# Values estimated by a neural network (not calculations)

Task: estimate the ML-r²SCAN result for Zr$_{6}$PdAs$_{2}$ (space group P$\bar{6}$2m, No. 189).
Answer: resistivity ρ at 300 K 58 μΩ-cm

Task: estimate the ML-r²SCAN+rVV10 with HSE06 band edges result for a hexagonal ZnO (10$\bar{1}$0)/trigonal Mg$_{4}$Ta$_{2}$O$_{9}$ (0001) junction.
Answer: E$_{v}$(ZnO) - E$_{v}$(Mg$_{4}$Ta$_{2}$O$_{9}$) 1.12 eV

Q: What does ML-r²SCAN+U give for Mg3V2O5 (space group C2/m)?
A: The electron effective mass is 0.41 m0.

Q: What does ML-r²SCAN give for Y$_{3}$Ru$_{7}$Ge$_{4}$ (space group C2/m, No. 12)?
A: The estimated band-gap energy is 0.00 eV.

Task: estimate the ML-r²SCAN result for TiV2SiNiN3 (space group P-3m1).
Answer: G 139 GPa

Task: estimate the ML-r²SCAN result for the amorphous SiO$_{2}$/HfO$_{2}$ interface modified by an oxide layer of 50 at.% Al and 50 at.% Mo on a cation basis (remark: a learned potential made the glass; this method failed a lab check; the HfO2 is largely crystalline).
Answer: ΔV$_{T}$ 0.028 V

Task: estimate the ML model of a learned potential result for amorphous Si43La29Al28 oxide.
Answer: density (d) 3.75 g/cm3

Task: estimate the ML-r²SCAN result for WMn$_{3}$Pd$_{12}$ (space group P4/mmm, No. 123).
Answer: enthalpy of formation -0.27 eV/atom

Task: estimate the ML-r²SCAN result for a (10$\bar{1}$2)-oriented surface of NbVGaC (space group P$\bar{3}$m1, No. 164).
Answer: γ$_{surf}$ 2.33 J m-2

Q: What does ML-r²SCAN give for α-Ga$_{2}$O$_{3}$ (0001) with a HfSi overlayer?
A: The specific interfacial energy is -2.88 J m-2.

Task: estimate the ML-r²SCAN+rVV10 result for bilayer LuAs2S7 (remark: this method failed a lab check).
Answer: W$_{sep}$ 0.243 J m-2

Q: What does ML-GGA-PBEsol give for the (110) surface of Ti4MgNb3 (space group P4/mmm)?
A: The γ$_{surf}$ is 1.91 J m-2.

Q: What does ML-r²SCAN+rVV10 give for CuAu (101) deposited on VN (001) (remark: this method failed a lab check)?
A: The ideal work of separation is 1.63 J m-2.

Q: What does ML-r²SCAN with HSE06 band edges give for Si (111) with a TiSb overlayer (remark: this method failed a lab check)?
A: The Schottky barrier Φ$_{n}$ is 0.29 eV.

Q: What does ML-r²SCAN+rVV10 with HSE06 band edges give for Te-site F in Mg$_{3}$Te$_{2}$O (space group Cc, No. 9) (growth conditions most conducive to defect formation) (remark: further charges may be stable)?
A: The defect formation enthalpy with the Fermi energy at midgap is 0.96 eV.

Q: What does ML-r²SCAN and r²SCAN+rVV10 give for K$_{3}$Pb$_{2}$NpS$_{6}$ (space group C2/m, No. 12)?
A: The optical permittivity ε$_{opt}$ is 6.52.

Q: What does ML-r²SCAN give for MgCr$_{3}$Se$_{4}$ (space group P$\bar{1}$, No. 2)?
A: The G is 33.2 GPa.

Q: What does ML-r²SCAN+rVV10 give for an InSe (0001) (P6$_{3}$/mmc)/orthorhombic Ca$_{2}$Ge (001) stack (remark: this method failed a lab check)?
A: The ideal work of separation is 0.67 J m-2.

Q: What does ML-r²SCAN give for ReSi/HfSiO$_{4}$, with 4.5 O/nm² at the interface (remark: a learned potential made the glass)?
A: The work of adhesion W$_{ad}$ for rigid separation is 1.65 J m-2.

Task: estimate the ML-r²SCAN and HSE06 result for Sr$_{2}$YbNbO$_{6}$ (space group P2$_{1}$/c, No. 14).
Answer: optical permittivity ε$_{opt}$ 3.87

Task: estimate the ML-r²SCAN result for a neutral Al vacancy in Al2Si2O7 (space group C2/m) (Al-rich).
Answer: formation energy 14.00 eV

Q: What does ML-r²SCAN+rVV10 with HSE06 band edges give for a tetragonal TiSb$_{2}$ (101)/hexagonal CaAgP (10$\bar{1}$0) stack (remark: this method failed a lab check)?
A: The Schottky barrier Φ$_{n}$ is 0.09 eV.

Task: estimate the ML-HSE result for a (103)-oriented surface of Ba$_{7}$SrTa$_{4}$In$_{4}$O$_{24}$ (space group Pmmm, No. 47) (from the bulk band edges).
Answer: ionization potential (IP) 6.19 eV

Q: What does ML-r²SCAN+rVV10 give for RuAl(110) on Ta-ended TaN(0001) (tungsten carbide structure) (remark: this method failed a lab check)?
A: The ideal work of separation is 5.55 J m-2.

Q: What does ML-HSE give for an Al vacancy in CaAl$_{2}$O$_{4}$ (monocalcium aluminate) (space group Pm, No. 6) (remark: further charges may be stable)?
A: The E(0/+1) - E$_{VBM}$ is 1.07 eV.

Q: What does ML-r²SCAN with HSE06 band edges give for Sc on Zn's site in CaZnO2 (space group Pna21) (remark: further charges may be stable)?
A: The E(0/+1) - E$_{VBM}$ is 3.77 eV.

Q: What does ML-HSE give for amorphous Si79Mg21 oxynitride with 10% N (remark: a learned potential made the glass)?
A: The estimated bandgap with tail states is 4.90 eV.

Q: What does ML-HSE give for NaBa3Os2O9 (space group Pm)?
A: The estimated band-gap energy is 1.09 eV.

Task: estimate the ML-r²SCAN+rVV10 result for the (010) surface of K11Be6Cd2Sb9P8 (space group P-1).
Answer: γ$_{surf}$ 0.45 J m-2

Q: What does ML-r²SCAN+rVV10 give for amorphous Si84Mg16 oxynitride with 6% N (remark: a learned potential made the glass)?
A: The E-modulus is 81 GPa.

Task: estimate the ML-r²SCAN result for c-BN (001) with a PdSn overlayer.
Answer: specific interfacial energy 5.04 J m-2

Q: What does an ML model of the study of a defect (r²SCAN, against HSE06's band edges, with one trapped carrier's self-interaction removed) give for La on Ba's site in Ba2RhNbO6 (space group Fm-3m) (remark: further charges may be stable)?
A: The defect formation energy for a midgap Fermi level, minimized over the allowed atomic chemical potentials is 0.17 eV.